Estimates from a network trained on simulations for real and hypothetical materials (not simulated directly).

According to ML-r2SCAN meta-GGA, rhombohedral PrIn₄GaAg₁₆Pb in R3̄, No. 148 (remark: 4f levels left out) has an estimated energy band gap of 0.00 eV.
At the ML-r2SCAN meta-GGA level, Sc₃Pt deposited on a-HfO₂ (remark: a learned potential made the glass; this method failed a lab check) shows an EWF of 3.34 eV.
According to ML-r2SCAN+rVV10 with HSE06 band edges, P63/mmc BN(0001) on I-43m Ca4Al6O13(100) has a hole barrier from BN into Ca₄Al₆O₁₃ of 0.03 eV.
At the ML-r2SCAN+rVV10 level, Im-3m Nb(110) on R-3m Bi2GeTe4(0001), fit 2 (remark: this method failed a lab check) shows a work of separation of 2.07 J/m^2.
According to ML-r2SCAN+rVV10 with HSE06 band edges, the Mo(110)/SrHfO₃(001) interface has a Φ_Bn of 1.44 eV.
According to ML-r2SCAN+rVV10 with HSE06 band edges, the Bi(0001)/LaAlO₃(101̄4) interface has a Φ_Bn of 1.85 eV.
At the ML-DFT (PBEsol) level, hexagonal Zr₃Ru₃SiP₂ in P6̄2m, No. 189 shows a formation enthalpy of -1.12 eV/atom.
According to an ML model of a dielectric-dependent hybrid with spin–orbit coupling, PbZr0.25Sn0.75O3/K0.5Na0.5TaO3 on PbTiO3(001) (remark: this method failed a lab check) has a hole barrier from PbZr₀.₂₅Sn₀.₇₅O₃ into K₀.₅Na₀.₅TaO₃ of 0.80 eV.
At the ML-r2SCAN meta-GGA level, orthorhombic EuMgTa in Pnma, No. 62 shows a B_0 of 45.8 GPa.
According to ML-r2SCAN+rVV10, triclinic C₂₁H₁₆NOP in P1̄, No. 2 has an estimated energy band gap of 3.09 eV.
According to ML-r2SCAN meta-GGA, rhombohedral Sc₂HfZrCN₃ in R3m, No. 160 has a rigidity modulus of 181 GPa.
According to ML-r2SCAN+rVV10 with HSE06 band edges, a magnesium dopant on an indium site in monoclinic In₂Se₃ in Cc, No. 9 (under the most favorable growth conditions for the defect) (remark: further charges may be stable) has a formation energy with the Fermi level at midgap of 0.59 eV.
According to ML-r2SCAN meta-GGA, orthorhombic Hf₃BOTe in Pmma, No. 51 has a formation enthalpy of -1.45 eV/atom.
According to ML-DFT (PBEsol), cubic TiPtMg₂ in Fm3̄m, No. 225 has a formation enthalpy of -0.43 eV/atom.
At the ML-r2SCAN+rVV10 level, the RuAl(110)/MoN(101̄0) interface (remark: this method failed a lab check) shows a work of separation of 3.23 J/m^2.
At the ML-r2SCAN+rVV10 with HSE06 band edges level, cubic Pd(100) on tetragonal SnO₂(101) (remark: this method failed a lab check) shows a Φ_Bn of 0.38 eV.